Surrogate-model predictions

ML-predicted HSE06 run on ceria (CeO2) in Fm-3m, Zn_Ce-V_O complex (remark: shallow levels aren't counted) finished: -1/-2 thermodynamic level (from VBM) = 3.19 eV
ML-HSE06 run on 2H-WS2 in P63/mmc, Ti_W-Ti_W pair (remark: shallow levels aren't counted) finished: E(-2/-3) − E_VBM = 1.37 eV
ML-estimated HSE06 run on wurtzite BeO, 1NN complex of the P-on-O substitution with substitutional Ba on the Be site (remark: shallow levels aren't counted) finished: transition level above valence band (+2/+1) = 1.91 eV
estimated HSE06 run on bulk 2H-MoS2, Ni at an interstitial site and C occupying one S site on neighbouring sites (remark: shallow levels aren't counted) finished: ε(+1/0) above the valence band maximum = 0.04 eV
ML-predicted HSE06 run on rutile SnO2 in P42/mnm, Ti_Sn substitution next to zinc at a tin site (remark: shallow levels aren't counted) finished: transition level above valence band (0/-1) = 1.08 eV
ML-HSE06 run on ZB GaAs, interstitial Be next to interstitial Li (remark: shallow levels aren't counted) finished: thermodynamic +3/+1 level above the valence band = 0.58 eV
ML-estimated HSE06 run on 4H-SiC, Ga on the C site next to Sb on the C site (remark: shallow levels aren't counted) finished: location of ε(+2/+1) above the valence band edge = 0.59 eV
ML-predicted HSE06 run on zinc-blende InP in F-43m, 1NN complex of Re occupying one In site with Li at an interstitial site (remark: shallow levels aren't counted) finished: transition level above valence band (+3/+2) = 0.25 eV
ML-predicted HSE06 run on monoclinic ZrO2, complex of As in place of one O atom and substitutional In on the Zr sublattice (remark: shallow levels aren't counted) finished: +6/+4 ionization level above the VBM = 0.98 eV
surrogate HSE06 run on bixbyite Y2O3, nearest-neighbour pair of F on the O sublattice and Ti occupying one Y site (remark: shallow levels aren't counted) finished: E(+1/0) − E_VBM = 4.61 eV
surrogate HSE06 run on diamond-cubic Ge in Fd-3m, nearest-neighbour configuration of interstitial F and an interstitial Cr atom (remark: shallow levels aren't counted) finished: transition level for +1/0 relative to the VBM = 0.39 eV
estimated HSE06 run on HfZrO4 in Pc, C-on-Hf substitution directly beside a single Cu interstitial, an ordered alloy (remark: shallow levels aren't counted) finished: +3/+2 ionization level above the VBM = 0.72 eV
surrogate HSE06 run on orthorhombic Si2N2O, complex of interstitial manganese and an extra, interstitial oxygen atom (remark: shallow levels aren't counted) finished: 0/-1 ionization level above the VBM = 3.25 eV
ML-HSE06 run on wurtzite ZnO, Ag occupying one Zn site directly beside Fe occupying one Zn site (remark: shallow levels aren't counted) finished: E(0/-1) − E_VBM = 2.32 eV
ML-estimated HSE06 run on monoclinic HfO2 in P21/c, Be on Hf's site next to Ca on Hf's site (remark: shallow levels aren't counted) finished: transition level above valence band (-2/-4) = 2.29 eV
estimated HSE06 run on cubic BN, nearest-neighbour configuration of Na at an interstitial site and a single Ga atom replacing B (remark: shallow levels aren't counted) finished: thermodynamic +1/0 level above the valence band = 4.79 eV